Estimates, from a fitted model

# ML-estimated C11 [GPa]; ML-estimated bulk modulus [gigapascals]; ML-estimated thermal conductivity κ [W/(m K)]
Ba0.96Eu0.04F2 is 88 56 3.7
Cd0.6Sr0.4F2 is 135 76 2.0
Pr2O1.8Te1.2 is 157 74 3.6
Ti0.87Al0.13 is 168 104 11
MoF4 is 73 29.3 4.1
Cd2 Si1 (Fm-3m) is 107 63 10
F1 K3 S1 is 53 26.5 1.6
Re3S7Br7 is 36.3 17.0 2.1
HoFe2Co4NiPd4 is 208 153 31
Ca3Al2Ge0.15Si2.85O12 is 323 168 6.3
Tl3Sb2I9 is 26.0 15.0 0.34
Ba3BrF5 is 86 53 2.1
KZnBr3 is 26.1 14.3 0.58
Re6 Si1 is 529 354 14
Cu1 La1 is 65 47.5 20
Cr1 Cu1 Ru1 is 284 187 30
Co2 F12 Sr3 is 94 58 1.9
Sc4Al6Cu4Ni3O22 is 284 167 4.3
Cs0.9Na0.1NiCl3 (P63/mmc) is 36.9 22.3 0.9
TiC0.5187N0.3913 is 517 258 40
B2 Co2 O1 Y1 is 356 201 13
Be1 Cd2 H8 K2 is 36.2 18.5 1.5
As2 O6 Sr1 is 273 114 7.3
Zr0.7Sc0.3 is 119 77 15